Calculated results with some random noise added

Compound  Symmetry  System  Functional  Remark  Result
Si  -  C interstitial defect neighboring a substitutional Zn atom  approximate HSE  Zn_Si–C_i(+1) can rearrange into a lower defect; Zn_Si–C_i(+1) has rearranged away from the named sites; the host may rearrange around Zn_Si–C_i(+1); Zn_Si–C_i(0) can rearrange into a lower defect; Zn_Si–C_i(0) has rearranged away from the named sites; the host may rearrange around Zn_Si–C_i(0); Zn_Si–C_i can rearrange into a lower defect  donor level (+1/0) above E_v 0.79 eV
4H-SiC  -  C interstitial neighboring substitutional Sc on the Si site  approximate HSE  -  double acceptor level (-1/-2) above E_v 2.93 eV
InP  -  vacant In site neighboring substitutional N on the P site  approximate HSE  N_P–v_In(+3) can rearrange into a lower defect; the host may rearrange around N_P–v_In(+3); N_P–v_In(+1) can rearrange into a lower defect; the host may rearrange around N_P–v_In(+1); N_P–v_In can rearrange into a lower defect  transition level (+3/+1) above E_v 0.26 eV
monoclinic ZrO₂  -  substitutional Nb on the Zr site neighboring substitutional N on the O site  approximate HSE  N_O–Nb_Zr(+5) may not be converged  transition level (+5/+3) above E_v 0.96 eV
HfO₂  No. 29  H interstitial defect neighboring substitutional Ta on the Hf site  approximate HSE  -  double acceptor level (-1/-2) above E_v 5.4 eV
h-BN  P63/mmc  C on N's site next to C on N's site  approximate HSE  -  acceptor level (0/-1) above E_v 1.86 eV
wurtzite GaN  P63mc  F on N's site next to Si on Ga's site  approximate HSE  -  transition level (+3/+1) above E_v 2.05 eV
sapphire (Al₂O₃)  -  vacant Al site neighboring substitutional La on the Al site  approximate HSE  La_Al–v_Al(-3) may not be converged; La_Al–v_Al can rearrange into a lower defect  transition level (-1/-3) above E_v 2.26 eV